These calculated values have been blurred a little, so none is exact.

Next is WTeSe on PtSe2, where approximate r2SCAN+rVV10 with HSE06 band edges puts the conduction band lineup (WTeSe measured from PtSe2) at 0.43 eV.
This section concerns the Ba2CaWO6(110)/InN(11-20) heterojunction, whose conduction band lineup (Ba2CaWO6 measured from InN) in approximate r2SCAN+rVV10 with HSE06 band edges is 0.9 eV.
According to approximate r2SCAN with HSE06 band edges, the Ec − EF at the interface for Ni2In3/AlAs(001) (remark: this method failed its lab check) equals 1.36 eV.
In this work, the energy with respect to the principal interfacial site when replacing Ga in the eighth atomic plane of GaAs for boron sitting on gallium or indium sites where the In0.5Ga0.5P layer meets the underlying GaAs(001) (1.56×10¹⁴ cm⁻²) at the approximate r²SCAN level is about 0.1 eV.
Within the approximate HSE06 approximation, the (0/1−) charge transition level above the VBM for F on the O site paired with Zr on the Sc site in cubic scandium sesquioxide takes the value about 5.80 eV.
The approximate HSE06 value of the metastable (4+/3+) charge transition level above the VBM for Hf on the Ga site paired with S on the O site in β-gallium sesquioxide is about 0.05 eV.
